ML estimates for real and hypothetical materials (not simulated directly)

At the ML-r²SCAN with HSE06 band edges level, Te on Ag's site in LaAgTe2 (P3m1) (remark: further charges may be stable) shows a donor ionization energy (1+/0) of 1.2 eV.
At the ML-HSE level, the point defect Vac_{Pt} in orthorhombic Pb5ZrPt4O15 (Cmm2) (remark: further charges may be stable) shows a donor ionization energy (1+/0) of 1.8 eV.
According to ML-r²SCAN with HSE06 band edges, interstitial Ga in Ga2BN3 (Imm2) (remark: further charges may be stable) has a donor ionization energy (1+/0) of 0.3 eV.
According to ML-r²SCAN+rVV10 with HSE06 band edges, the point defect S_{N} in triclinic C28H16Cu2FeN12 (P-1) (remark: further charges may be stable) has a donor ionization energy (1+/0) of 1.7 eV.
At the ML-r²SCAN+rVV10 with HSE06 band edges level, the point defect S_{Se} in trigonal AgGaP2Se6 (P-31c) (remark: further charges may be stable) shows a donor ionization energy (1+/0) of 1.3 eV.
At the ML-DD-RSH-CAM level, the point defect Ca_{Na} in monoclinic NaTlW2O8 (P2/c) (remark: further charges may be stable) shows a donor ionization energy (1+/0) of 0.7 eV.
According to ML-r²SCAN with HSE06 band edges, the point defect Si_{Ga} in rhombohedral Zn3InGaO6 (R3m) (remark: further charges may be stable) has a donor ionization energy (1+/0) of 0.0 eV.
At the ML-r²SCAN with HSE06 band edges level, the point defect Se_{In} in monoclinic silver indium diselenide (AgInSe2) (C2/c) (remark: further charges may be stable) shows a donor ionization energy (1+/0) of 0.8 eV.
According to ML-r²SCAN with HSE06 band edges, N on Ge's site in K4CdZnGe2 (C2/m) (remark: further charges may be stable) has a donor ionization energy (1+/0) of 0.2 eV.
At the ML-r²SCAN+rVV10 with HSE06 band edges level, Br on S's site in BPS4 (I222) (remark: further charges may be stable) shows a donor ionization energy (1+/0) of 1.8 eV.
According to ML-HSE, the point defect Vac_{Ge} in monoclinic Mg6Ga2Ge6Sb9As5 (C2/m) (remark: further charges may be stable) has a donor ionization energy (1+/0) of 0.7 eV.
According to ML-HSE, the point defect Vac_{Ca} in triclinic calcium metagermanate (CaGeO3) (P-1) (remark: further charges may be stable) has a donor ionization energy (1+/0) of 4.0 eV.
At the ML-r²SCAN+rVV10 with HSE06 band edges level, the point defect Ga_{Si} in monoclinic Cu2HgSiTe2Se2 (C2) (remark: further charges may be stable) shows a donor ionization energy (1+/0) of 0.9 eV.
According to ML-DD-RSH-CAM, Ga on Hf's site in HfGe2O6 (C2/c) (remark: further charges may be stable) has a donor ionization energy (1+/0) of 5.5 eV.
At the ML-HSE level, the point defect O_{Sb} in monoclinic InGeSiSb (Cc) (remark: further charges may be stable) shows a donor ionization energy (1+/0) of 0.4 eV.
At the ML-r²SCAN with HSE06 band edges level, Pt on O's site in Au3ScO6 (P-1) (remark: further charges may be stable) shows a donor ionization energy (1+/0) of 1.5 eV.
At the ML-HSE level, the point defect Y_{i} in cubic YCo3O6 (Ia-3) (remark: further charges may be stable) shows a donor ionization energy (1+/0) of 0.7 eV.
At the ML-HSE level, the point defect O_{P} in tetragonal Ga3AlP4 (I-42m) (remark: further charges may be stable) shows a donor ionization energy (1+/0) of 0.9 eV.
According to ML-r²SCAN with HSE06 band edges, interstitial S in MgMnS2 (P-4m2) (remark: further charges may be stable) has a donor ionization energy (1+/0) of 3.4 eV.
According to ML-HSE, the point defect Mo_{Cu} in tetragonal CuZn2InS4 (I-42m) (remark: further charges may be stable) has a donor ionization energy (1+/0) of 0.4 eV.
At the ML-HSE level, the point defect Al_{V} in monoclinic Al2VO4 (P2_1/m) (remark: further charges may be stable) shows a donor ionization energy (1+/0) of 2.9 eV.
At the ML-HSE level, the point defect Tc_{In} in orthorhombic SrIn2Se4 (Fddd) (remark: further charges may be stable) shows a donor ionization energy (1+/0) of 1.6 eV.
According to ML-HSE, the point defect I_{Te} in rhombohedral Sb2Te2S (R-3m) (remark: further charges may be stable) has a donor ionization energy (1+/0) of 0.0 eV.
At the ML-HSE level, the point defect Sr_{Li} in monoclinic Li4In3BiSe2S6 (C2) (remark: further charges may be stable) shows a donor ionization energy (1+/0) of 0.2 eV.